{"formula": "(20-3) BaSiH2C3O5 surface", "sg": "C2/c", "case": "from the bulk band edges", "xc": "ML-HSE06", "IP [eV]": 7.28}
{"formula": "Cs3Ba10VSi16O46", "sg": "P-1", "case": "(011) surface, from the bulk band edges", "xc": "ML-HSE06", "IP [eV]": 6.53}
{"formula": "FrTaF6", "sg": "I-4", "case": "(110) surface, from the bulk band edges", "xc": "ML-r2SCAN", "IP [eV]": 9.77}
{"formula": "(100) VTi2Ba3O9 surface", "sg": "C2/m", "case": "from the bulk band edges", "xc": "ML-HSE06", "IP [eV]": 5.54}